## amorphous HfO₂ covered by Ru₃Tc
ML-r2SCAN meta-GGA results
remark: a learned potential made the glass
unrelaxed Wad: 2.14 J m-2

## amorphous ZrO₂ covered by Sc₃Pb, interfacial oxygen 2 nm⁻²
ML-r2SCAN meta-GGA results
remark: a learned potential made the glass
unrelaxed Wad: 4.30 J m-2

## crystalline Mo3NbC4 on amorphous HfSiO4 with 7 O/nm² between them
ML-r2SCAN meta-GGA results
remark: a learned potential made the glass
unrelaxed Wad: 1.40 J m-2

## amorphous HfO₂ covered by AgFe
ML-r2SCAN meta-GGA results
remark: a learned potential made the glass
unrelaxed Wad: 0.54 J m-2

## amorphous ZrO₂ covered by largely disordered TiZr, interfacial oxygen 7 nm⁻²
ML-r2SCAN meta-GGA results
remark: a learned potential made the glass
unrelaxed Wad: 3.57 J m-2

## amorphous HfO₂ covered by crystalline Nb₃YN₄, interfacial oxygen 7 nm⁻²
ML-r2SCAN meta-GGA results
remark: a learned potential made the glass
unrelaxed Wad: 4.37 J m-2

## amorphous HfSiO₄ covered by Sc₃Rh
ML-r2SCAN meta-GGA results
remark: a learned potential made the glass
unrelaxed Wad: 2.99 J m-2

## amorphous HfO₂ covered by BeAl
ML-r2SCAN meta-GGA results
remark: a learned potential made the glass
unrelaxed Wad: 2.59 J m-2

## amorphous Al₂O₃ covered by crystalline Ta₃WC₄, interfacial oxygen 7 nm⁻²
ML-r2SCAN meta-GGA results
remark: a learned potential made the glass
unrelaxed Wad: 1.71 J m-2

## amorphous Al₂O₃ covered by crystalline Ta₃Zr, interfacial oxygen 4.5 nm⁻²
ML-r2SCAN meta-GGA results
remark: a learned potential made the glass
unrelaxed Wad: 2.36 J m-2

## crystalline WN on amorphous HfSiO4
ML-r2SCAN meta-GGA results
remark: a learned potential made the glass
unrelaxed Wad: 1.38 J m-2

## amorphous HfO₂ covered by Hf₃In
ML-r2SCAN meta-GGA results
remark: a learned potential made the glass
unrelaxed Wad: 2.98 J m-2